Estimates for ideal, clean interfaces

1. cubic TbZn(110) on top of cubic TaN(100): ML-r2SCAN+rVV10 interfacial work of separation 2.4 J/m2
2. cubic CoSi(110) on top of cubic HfN(100): ML-r2SCAN+rVV10 interfacial work of separation 2.3 J/m2
3. cubic Al(110) on top of hexagonal Hf$_{3}$Al$_{3}$C$_{5}$(0001): ML-r2SCAN+rVV10 interfacial work of separation 2 J/m2
4. tetragonal InGaSb$_{2}$(100) [zincblende (110)] on top of rhombohedral MgPSe$_{3}$(0001): ML-r2SCAN+rVV10 interfacial work of separation 0.2 J/m2
5. I41/amd Mo2N(001) on Cmc21 SrBi2Ta2O9(100): ML-r2SCAN+rVV10 (remark: this method failed a lab check: work of separation) interfacial work of separation 2.1 J/m2
6. P4/mmm FePt(100) on P4/nmm BiOF(001): ML-r2SCAN+rVV10 (remark: this method failed a lab check: work of separation) interfacial work of separation 0.9 J/m2
7. P-3m1 HfTe2(0001) on F-43m SiGe(110): ML-r2SCAN+rVV10 (remark: this method failed a lab check: work of separation) interfacial work of separation 0.3 J/m2
8. orthorhombic Cu$_{3}$Sn(021) on top of cubic RuAl(110): ML-r2SCAN+rVV10 interfacial work of separation 3.1 J/m2
9. cubic BaS(100) on top of orthorhombic OsAs$_{2}$(101): ML-r2SCAN+rVV10 interfacial work of separation 0.8 J/m2
10. orthorhombic AuSn$_{4}$(001) on top of tetragonal AgInSe$_{2}$(101): ML-r2SCAN+rVV10 (remark: this method failed a lab check: work of separation) interfacial work of separation 0.6 J/m2
11. cubic V$_{3}$Si(110) on top of hexagonal Pt$_{2}$Si$_{3}$(10$\bar{1}$0): ML-r2SCAN+rVV10 interfacial work of separation 5 J/m2
12. monoclinic SnNb$_{2}$O$_{6}$(100) on top of tetragonal KAgO(101): ML-r2SCAN+rVV10 interfacial work of separation 0.9 J/m2